Surrogate-model predictions

At the ML-HSE06 hybrid DFT level, a beryllium–aluminum defect pair (Be_i–Al_C) in 3C-SiC shows a complex binding energy (positive if bound) for EF at the CBM of 1.69 eV. At the surrogate r2SCAN meta-GGA level, diffusion of oxygen-site phosphorus via oxygen vacancies in trigonal SiO2 in No. 154 (α-quartz, q = +3) shows a migration barrier of 3.51 eV. According to estimated HSE06 hybrid DFT, a strontium–niobium defect pair (Sr_W–Nb_W) in 2H-WSe2 (remark: shallow levels aren't counted) has a (2-/-) charge transition level above the VBM of 0.97 eV. At the estimated HSE06 hybrid DFT level, interstitial iron (Fe_i) diffusion in tetragonal SnO in No. 129 (tetragonal, q = +2) shows a migration barrier of 0.66 eV.